Note: every value here is a machine-learned estimate of the named method's result; none was calculated or measured. Some random noise has been added.

Going by ML-r2SCAN, the dopant segregation energy for a single zinc atom replacing Si sitting between the Ru film and the Si(111) surface (remark: an idealized interface) should be about -1.88 eV.
This section concerns W on Ge(111) with zirconium at an interstitial site at the interface (remark: an idealized interface), whose minimum segregation energy (interface minus semiconductor interior, at the most favourable site) in ML-r2SCAN is -2.9 eV.
Q: What is the ML-HSE06 pairing energy (neutral pair from neutral constituents, positive = bound) for $\mathrm{Ag_{Si}}$–$\mathrm{Cl_{i}}$ in Si-I? A: 1.51 eV.
For the Cu(001)/MgB2(10-11) (aluminium diboride type) stack with an amount of zirconium equivalent to 3/4 ML between the layers (remark: not checked against measurements), the work of separation expected from ML-r2SCAN is 3.3 J/m2.
In the case of carbon on a host lattice site at the junction of Pt2Si and SiGe(100) (remark: an idealized interface), the bulk-to-interface segregation energy from ML-r2SCAN is 1.3 eV.
Result for the first-neighbour pair formed by an adsorbed hydrogen atom and selenium occupying one Mo site in MoTe2 monolayer, ML-HSE06 level, neutral binding energy (referenced to the two isolated neutral defects, positive if pairing is favoured): 0.72 eV.
For magnesium on the Si sublattice at the boundary between Si(100) and a film of ZrOs (remark: an idealized interface), ML-r2SCAN gives the energy of segregation (dopant at the optimal interface site minus dopant in the semiconductor) as -3.0 eV.
For a system consisting of an interstitial manganese atom where Lu3Si5 meets Ge(100) (remark: an idealized interface), the ML-r2SCAN interface segregation energy (lowest-energy interface site minus semiconductor bulk site) is -3.73 eV.
ML-r²SCAN+rVV10 | Ag(001) on GeO2(100) (rutile structure) with a sheet density of 4.0e14 chlorine atoms per cm² between them (remark: this method failed a lab check: a work of adhesion's change between two substrates) | relaxed separation work | 0.6 J/m2
